Machine-learning estimates, not calculations

compound	functional	remark	work of separation [J m⁻²]
orthorhombic FeSe2(101) covered by MgCu2-type ScNi2(111)	ML-predicted r2SCAN+rVV10	this method failed a lab check: work of separation	2.61
rhombohedral Ba2NF(01-12) covered by orthorhombic AuSn4(110)	ML-predicted r2SCAN+rVV10	this method failed a lab check: work of separation	1.38
tetragonal ZnF2(110) covered by cubic Tl2PtCl6(110)	ML-predicted r2SCAN+rVV10	-	0.25
hexagonal Ti2InN(0001) covered by CaCu5-type ThIr5(11-21)	ML-predicted r2SCAN+rVV10	-	5.5
hexagonal NbN(10-11) covered by body-centered cubic W(110)	ML-predicted r2SCAN+rVV10	-	4.31
monoclinic TiO(001) covered by monoclinic MoO2(100)	ML-predicted r2SCAN+rVV10	-	2.65
MgCu2-type ZrW2(100) covered by tetragonal WSi2(110)	ML-predicted r2SCAN+rVV10	-	4.61
rhombohedral perovskite LaCuO3(10-14) covered by trigonal Ag2F(10-10)	ML-predicted r2SCAN+rVV10	-	1.28
cubic ZnAl2O4(110) covered by cubic Rb2S(110)	ML-predicted r2SCAN+rVV10	-	1.04
D019 Ti3Al(0001) covered by cubic SrMg(100)	ML-predicted r2SCAN+rVV10	-	2.11
I41/amd YSi2(103) on Im-3m Ta(100)	ML-predicted r2SCAN+rVV10	-	3.87
Pm-3m YB6(110) on Pm-3m KMgF3(100)	ML-predicted r2SCAN+rVV10	this method failed a lab check: work of separation	1.01